Estimates, from a fitted model

Each compound, then its ML-estimated θ_D [kelvin]
Be39LiNd3 875
P0.3Rh0.7 374
AuInLi 197
Sr0.94Sc0.06 145
AgKTe 172
LaSi0.18Ge1.82Au2.2 219
Cd2O3Pt 296
SrAg2SnSe4 164
Sr8Ga31.74Ge14.26 246
V4Sb2O 275
Mo4B20La 852
SmCu2Bi2Te4Se2 (I4/mmm) 166
Mn0.4Pd0.6 316
ClErS 215
EuPd1.9Au0.1Si2 268
NbRu2Si 429
Co3Ir2Y (P6/mmm, hexagonal) 325
NbCu2B2 523
Eu2NiSn2 205
LuMo2O8Rb 251
Hf0.46Ta0.54 163
GaLa2Pt9 259
CoCsOS 211
Ca2In3Se 230